Surrogate-model predictions for possibly hypothetical materials

With ML-r2SCAN, we obtain for Sc/Ag site exchange in Zn5Ag6Sc [Cmmm] (charge: 0) an energy cost of swapping two nearby atoms of 0.76 eV.
Calculations on Cu/Pt site exchange in Cu3Pt2 [R-3m] (charge: 0) with ML-r2SCAN yield an energy cost of swapping two nearby atoms of 0.20 eV.
With ML-r2SCAN, we obtain for Ga/Mo site exchange in Mo3Ga15In4Zn2 [Pmmm] (charge: 0) an energy cost of swapping two nearby atoms of 1.87 eV.
With ML-r2SCAN, we obtain for Sc/Cd site exchange in Tc2Cd2Sc2Ra6O17 [P-1] (charge: 0) an energy cost of swapping two nearby atoms of 0.01 eV.
With ML-r2SCAN, we obtain for Ca/Au site exchange in Sn3Au8Ca3 [C2/m] (charge: 0) an energy cost of swapping two nearby atoms of 1.31 eV.
With ML-r2SCAN, we obtain for Ge/Sn site exchange in Be2GeSnP4 [I-4] (charge: 0) an energy cost of swapping two nearby atoms of -0.08 eV.
Calculations on Ba/B site exchange in Ba3BCO3F7 [Cmcm] (charge: 0) with ML-r2SCAN yield an energy cost of swapping two nearby atoms of 4.94 eV.
Calculations on Bi/Y site exchange in Bi2Y [Fddd] (charge: 0) with ML-r2SCAN yield an energy cost of swapping two nearby atoms of 3.03 eV.
With ML-r2SCAN, we obtain for Al/Rh site exchange in Al5Rh2 [P63/mmc] (charge: 0) an energy cost of swapping two nearby atoms of 1.86 eV.
With ML-r2SCAN, we obtain for Si/Ta site exchange in TaSi2 [P6222] (charge: 0) an energy cost of swapping two nearby atoms of 4.89 eV.
Calculations on Ta/Co site exchange in TaCoN2 [P4/mmm] (charge: 0) with ML-r2SCAN yield an energy cost of swapping two nearby atoms of 1.35 eV.
Calculations on Al and Y on each other's sites in Y4Al2N [I4/mmm] (charge: 0) with ML-r2SCAN yield an energy cost of swapping two nearby atoms of 2.69 eV.
With ML-r2SCAN, we obtain for Pd/Rh site exchange in Pd5Rh2 [C2/m] (charge: 0) an energy cost of swapping two nearby atoms of -0.05 eV.
Calculations on Ca and Y on each other's sites in CaY2Cu2O6 [I4/mmm] (charge: 0) with ML-r2SCAN yield an energy cost of swapping two nearby atoms of 0.66 eV.
Calculations on Ge/Al site exchange in AlGe8 [R-3m] (charge: 0) with ML-r2SCAN yield an energy cost of swapping two nearby atoms of 0.42 eV.
With ML-r2SCAN, we obtain for Cu/Co site exchange in Co6Cu3Te13Pt4Se3 [Fd-3m] (charge: 0) an energy cost of swapping two nearby atoms of 0.44 eV.
Calculations on Au/Zn site exchange in ZnAu2 [I4/mmm] (charge: 0) with ML-r2SCAN yield an energy cost of swapping two nearby atoms of 0.41 eV.
With ML-r2SCAN, we obtain for Cu/K site exchange in CuKTe2 [P4/nmm] (charge: 0) an energy cost of swapping two nearby atoms of 2.08 eV.
Calculations on Cu and Hg on each other's sites in Cu2HgSiSe4 [Pmn21] (charge: 0) with ML-r2SCAN yield an energy cost of swapping two nearby atoms of 0.33 eV.
Calculations on Ge/Y site exchange in Y4GeS4 [Pa-3] (charge: 0) with ML-r2SCAN yield an energy cost of swapping two nearby atoms of 5.12 eV.
With ML-r2SCAN, we obtain for Ag/Mg site exchange in AlMg2AgTe4 [I-42m] (charge: 0) an energy cost of swapping two nearby atoms of 0.36 eV.
Calculations on Ag/V site exchange in Ag2V3 [P4/mbm] (charge: 0) with ML-r2SCAN yield an energy cost of swapping two nearby atoms of 0.82 eV.
With ML-r2SCAN, we obtain for In/Ni site exchange in Ni3InC [Pm-3m] (charge: 0) an energy cost of swapping two nearby atoms of 2.65 eV.
Calculations on Bi/Ge site exchange in sillenite-type Bi12GeO20 (charge: 0) with ML-r2SCAN+U yield an energy cost of swapping two nearby atoms of 1.69 eV.
Calculations on Cr/Al site exchange in Al4CrLa [Pmma] (charge: 0) with ML-r2SCAN yield an energy cost of swapping two nearby atoms of 1.01 eV.
With ML-r2SCAN, we obtain for Hf/Ga site exchange in GaHf4N4 [I4/m] (charge: 0) an energy cost of swapping two nearby atoms of 3.27 eV.
Calculations on Ni/Y site exchange in AgNi8Zr4Y14 [Pnma] (charge: 0) with ML-r2SCAN yield an energy cost of swapping two nearby atoms of 2.62 eV.
With ML-r2SCAN, we obtain for N and Ni on each other's sites in ThNi2N2 [P4/nmm] (charge: 0) an energy cost of swapping two nearby atoms of 3.64 eV.
With ML-r2SCAN, we obtain for Sr/Ti site exchange in Ni2TiSr3 [Fd-3m] (charge: 0) an energy cost of swapping two nearby atoms of 1.76 eV.
With ML-r2SCAN, we obtain for C/N site exchange in Sc5Hf3CN6 [Pmmm] (charge: 0) an energy cost of swapping two nearby atoms of -0.16 eV.
With ML-r2SCAN, we obtain for In/Au site exchange in In5Au2Mg4 [P2/m] (charge: 0) an energy cost of swapping two nearby atoms of 0.57 eV.
With ML-r2SCAN, we obtain for Sn/Mg site exchange in SnMgSe [Imm2] (charge: 0) an energy cost of swapping two nearby atoms of 1.22 eV.